Machine-learning estimates for real and hypothetical materials.

ML-r2SCAN meta-GGA predicts that O-terminated diamond(110) with a hafnium overlayer has an interfacial energy of -4.92 J/m². ML-r2SCAN meta-GGA gives Cd2SeTe(001) with a ScNi5 overlayer an interfacial energy of 0.27 J/m². ML-r2SCAN meta-GGA predicts that silicon(100) with a Sc5Si3 overlayer, with Cl segregation has an interfacial energy of 0.32 J/m². ML-r2SCAN meta-GGA predicts that cadmium telluride (001) with a ScNiGa2 overlayer has an interfacial energy of 0.36 J/m². ML-r2SCAN meta-GGA predicts that α-Ga2O3(0001) with a ZrRh3 overlayer has an interfacial energy of 0.16 J/m². ML-r2SCAN meta-GGA gives MnSi on InGaP2(001) an interfacial energy of 1.87 J/m². ML-r2SCAN meta-GGA predicts that La on AlGaAs2(110) has an interfacial energy of -3.16 J/m². ML-r2SCAN meta-GGA gives β-Ga2O3(-201) with a HfPt3 overlayer an interfacial energy of 0.84 J/m². ML-r2SCAN meta-GGA gives germanium(110) with a CaAl2 overlayer an interfacial energy of 0.11 J/m². ML-r2SCAN meta-GGA gives 4H-SiC(0001) with a NbIr3 overlayer an interfacial energy of 1.28 J/m². ML-r2SCAN meta-GGA predicts that zinc telluride (110) with a MgAu overlayer has an interfacial energy of 0.42 J/m². ML-r2SCAN meta-GGA predicts that beryllium telluride (001) with a rhodium silicide overlayer has an interfacial energy of 1.51 J/m².